Estimated by a model fitted to DFT

Calculations on silicon hopping via vacancies in ZrO2 (P42/nmc) (tetragonal, on Zr's site, paired with a vacancy of Zr, charge -4) with surrogate HSE06 yield a diffusion barrier of 3.44 eV.

Calculations on migration of interstitial P in SiGe (F-43m) (ordered zinc-blende, charge +3) with ML-predicted r2SCAN yield a long-range migration barrier of 1.14 eV.

With ML-r2SCAN, we obtain for Se migration by the vacancy mechanism in Si3N4 (P63/m) (β-phase, on N's site, paired with a vacancy of N, charge +2) a migration barrier of 5.17 eV.

With ML-HSE06, we obtain for substitutional S on the O sublattice diffusing with a O vacancy in charge state -2 in HfO2 (polar orthorhombic) a migration enthalpy of 3.33 eV.

With ML-r2SCAN, we obtain for interstitially diffusing Si in charge state 0 in InGaZnO4 (ordered crystalline) a migration barrier of 0.95 eV.

Calculations on Ga_Si bound to a nearest-neighbour Si vacancy in fluorite-type CoSi2 with surrogate r2SCAN yield a migration energy of 1.93 eV.

With estimated r2SCAN, we obtain for interstitially diffusing N in the -1 charge state in Sc2O3 (bixbyite) an activation energy for migration of 1.51 eV.

Calculations on Sn hopping via vacancies in SiC (P63mc) (4H, on C's site, paired with a vacancy of C, charge 0) with ML-HSE06 yield a migration enthalpy of 6 eV.

Calculations on the interstitial Fe atom with charge +1 in diamond with ML-estimated HSE06 yield a kinetic barrier to long-range diffusion of 1.84 eV.

Calculations on F on interstitial sites with charge +1 in zinc-blende GaAs with ML-predicted r2SCAN yield a migration barrier of 1.3 eV.

Calculations on Li hopping via vacancies in BAs (F-43m) (zinc-blende, on B's site, paired with a vacancy of B, charge +1) with ML-predicted r2SCAN yield a migration enthalpy of 3.12 eV.

Calculations on interstitial vanadium diffusion in zinc sulfide (ZnS) (F-43m) (zinc-blende, charge state +2) with estimated DFT-HSE06 yield a migration barrier of 1.31 eV.

With estimated r2SCAN, we obtain for Pd atom at an interstitial site, q = 0 in zinc-blende GaSb a long-range migration barrier of 0.29 eV.

With ML-r2SCAN, we obtain for substitutional As on the Ga sublattice diffusing with a Ga vacancy, q = -1 in Ga2O3 (C2/m) (β-phase) an activation energy for migration of 3.14 eV.

Calculations on Ge on interstitial sites carrying total charge -2 in WS2 (bulk 2H) with surrogate r2SCAN yield a long-range migration barrier of 1.14 eV.

Calculations on the Lu_N–V_N complex in TiN (rock-salt) with ML-predicted r2SCAN yield a migration barrier of 3.9 eV.

Calculations on substitutional Ru on the Ge sublattice diffusing with a Ge vacancy, q = -2 in Ge (diamond-cubic) with surrogate r2SCAN yield a migration barrier of 1.46 eV.

With ML-HSE06, we obtain for I_O–V_O pair with charge +1 in ZnO (wurtzite) a migration barrier of 2.82 eV.

With estimated HSE06, we obtain for Sn_Si–V_Si pair with charge -2 in Si (diamond-cubic) a hopping barrier for long-range diffusion of 1.63 eV.

With ML-r2SCAN, we obtain for the O_Al–V_Al complex in Al (fcc) a migration barrier of 0.8 eV.

Calculations on Ga in interstitial configuration in charge state +1 in YF3 (Pnma) (orthorhombic) with estimated r2SCAN yield a migration barrier of 0.92 eV.

With estimated r2SCAN, we obtain for the interstitial Si atom with charge +2 in ZnTe (zinc-blende) a hopping barrier for long-range diffusion of 0.71 eV.

With surrogate HSE06, we obtain for the interstitial I atom with charge +3 in La2O3 (hexagonal) a migration barrier of 1.54 eV.

Calculations on interstitial Co with charge 0 in GaP (F-43m) (zinc-blende) with ML-HSE06 yield a rate-limiting migration barrier of 0.4 eV.